Surrogate-model predictions

At the ML-hybrid DFT (HSE06) level, Fe on Al's site next to interstitial N in wurtzite AlN [P63mc] (remark: shallow levels aren't counted) shows a trap level E$_t$ − E$_v$ (+2/+1) of 0.51 eV.
According to ML-estimated hybrid DFT (HSE06), a defect pair of copper on the hafnium site and tungsten on the hafnium site in monoclinic HfO$_2$ [P2$_1$/c] has an E$_{bind}$ for Cu$_{\mathrm{Hf}}^{-3}$ + W$_{\mathrm{Hf}}^{+1}$ ⇌ (Cu$_{\mathrm{Hf}}$–W$_{\mathrm{Hf}}$)$^{-2}$ (positive means attraction) of 1.07 eV.
At the surrogate hybrid DFT (HSE06) level, a defect pair of the hydrogen interstitial and the lithium interstitial in theta-Al$_2$O$_3$ [C2/m] (remark: shallow levels aren't counted) shows a trap level E$_t$ − E$_v$ (+2/0) of 3.65 eV.
At the ML-estimated hybrid DFT (HSE06) level, Ag on C's site next to Be on C's site in 3C-SiC [F-43m] shows an E$_{bind}$ for Ag$_{\mathrm{C}}^{+1}$ + Be$_{\mathrm{C}}^{-1}$ ⇌ (Ag$_{\mathrm{C}}$–Be$_{\mathrm{C}}$)$^{0}$ (positive means attraction) of 2.23 eV.
At the ML-predicted hybrid DFT (HSE06) level, a defect pair of fluorine on the oxygen site and tellurium on the oxygen site in α-quartz O$_2$Si (remark: shallow levels aren't counted) shows a trap level E$_t$ − E$_v$ (+1/−1) of 4.98 eV.
At the surrogate DFT (r2SCAN) level, diffusion of interstitial indium in Ga$_2$O$_3$ [C2/m] (β-phase, q = +1) shows a migration barrier of 0.91 eV.
At the surrogate hybrid DFT (HSE06) level, a defect pair of copper on the zirconium site and nitrogen on the oxygen site in monoclinic O$_2$Zr [P2$_1$/c] shows an E$_{bind}$ for Cu$_{\mathrm{Zr}}^{-1}$ + N$_{\mathrm{O}}^{+4}$ ⇌ (Cu$_{\mathrm{Zr}}$–N$_{\mathrm{O}}$)$^{+3}$ (positive means attraction) of 3.16 eV.
According to ML-predicted hybrid DFT (HSE06), Al on B's site next to O on N's site in h-BN [P63/mmc] (remark: shallow levels aren't counted) has a trap level E$_t$ − E$_v$ (0/−1) of 3.9 eV.
At the surrogate hybrid DFT (HSE06) level, interstitial Si next to interstitial vanadium (V, which isn't a vacancy) in diamond cubic Si [Fd-3m] shows an E$_{bind}$ for neutral defects (positive means attraction) of 2.46 eV.